Machine-learning estimates, not calculations

crystal  method  remark  interfacial work of separation [J m-2]
R-3m PtCoO2(01-12) on P63/mmc NiSb(10-11)  estimated r2SCAN+rVV10  -  1.86
copper(I) chloride (100) [F4̄3m] grown on NdSF(001) [P4/nmm]  estimated r2SCAN+rVV10  -  0.89
Fm-3m CoSi2(110) on Cc Cu2SnS3(010)  estimated r2SCAN+rVV10  this method failed a lab check: work of separation  1.99
tungsten(110) [Im3̄m] grown on SiGe(110) [F4̄3m]  estimated r2SCAN+rVV10  this method failed a lab check: work of separation  3.85